{"compound": "IO6PdRb", "space_group": "P312", "method": "ML-DFT (r2SCAN)", "hole density-of-states effective mass [m_0]": 14.5}